Crystal & Symmetry & Functional & Density [g/cm³] \\
\hline
Bi$_{2}$AsP & I$\bar{4}$2d, #122 & ML-HSE06 hybrid DFT & 6.97 \\
LaRh2SnGe & P4/nmm & ML-r2SCAN meta-GGA & 8.84 \\